* MgGeN2 in I-42d, temperature: 300: ML-r2SCAN average lattice thermal conductivity κ$_{L}$ at 300 K without isotope scattering (Boltzmann transport equation, r2SCAN) 78 W/mK
* orthorhombic SnMgAsP in I2$_{1}$2$_{1}$2$_{1}$: ML-r2SCAN average lattice thermal conductivity κ$_{L}$ at 300 K without isotope scattering (Boltzmann transport equation, r2SCAN) 14.1 W/mK
* monoclinic Al$_{2}$MgCaNa$_{8}$As$_{6}$ in P2$_{1}$/c: ML-r2SCAN average lattice thermal conductivity κ$_{L}$ at 300 K without isotope scattering (Boltzmann transport equation, r2SCAN) 0.88 W/mK
* tetragonal HgCs$_{2}$Te$_{2}$ in I4/mmm, temperature: 300: ML-r²SCAN+rVV10 average lattice thermal conductivity κ$_{L}$ at 300 K without isotope scattering (Boltzmann transport equation, r2SCAN) 0.55 W/mK
* K4CaZn3F12 in Im-3m, temperature: 300: ML-r2SCAN average lattice thermal conductivity κ$_{L}$ at 300 K without isotope scattering (Boltzmann transport equation, r2SCAN) 1.73 W/mK
* orthorhombic InZnSbSe in Immm: ML-r²SCAN+rVV10 average lattice thermal conductivity κ$_{L}$ at 300 K without isotope scattering (Boltzmann transport equation, r2SCAN) 3.8 W/mK
* triclinic Al$_{2}$CdS$_{4}$ in P$\bar{1}$, at 300 K: ML-r²SCAN+rVV10 κ$_{lat}$ without phonon-isotope scattering 4.6 W/mK
* tetragonal Zn$_{2}$HgBaO$_{4}$ in I$\bar{4}$2m: ML-r2SCAN average lattice thermal conductivity κ$_{L}$ at 300 K without isotope scattering (Boltzmann transport equation, r2SCAN) 1.99 W/mK
* tetragonal AlBeMgAgTe$_{4}$ in I$\bar{4}$, temperature: 300: ML-r²SCAN+rVV10 average lattice thermal conductivity κ$_{L}$ at 300 K without isotope scattering (Boltzmann transport equation, r2SCAN) 4.1 W/mK
* Al2MoO5 in Pnnm: ML-r2SCAN average lattice thermal conductivity κ$_{L}$ at 300 K without isotope scattering (Boltzmann transport equation, r2SCAN) 13.5 W/mK
* trigonal W$_{3}$InLiO$_{8}$ in P3m1, at 300 K: ML-r²SCAN+U κ$_{lat}$ without phonon-isotope scattering 16.5 W/mK
* monoclinic NbGaF$_{4}$ in P2/c, at 300 K: ML-r²SCAN+U κ$_{lat}$ without phonon-isotope scattering 1.00 W/mK